Machine-learning estimates, not calculations

When the Sb_Zr-La_Zr complex in monoclinic zirconium(IV) oxide is calculated with surrogate DFT-HSE06 (remark: shallow levels aren't counted), the transition level below conduction band (+2/+1) is 4.99 eV.
We ran estimated DFT-HSE06 on the Ta_B-Li_B complex in c-boron nitride (remark: shallow levels aren't counted) and found that its transition level below conduction band (+2/+1) is 5.59 eV.